Formula	Symmetry	Theory	Remark	Result
VRh/6H-SiC(0001) interface	-	ML-r2SCAN with HSE06 band edges	this method failed a lab check	n-type Schottky barrier 1.10 eV
Ba4AgIn3(101) surface	P4/mmm	ML-DFT (r2SCAN)	-	vacuum work function 2.52 eV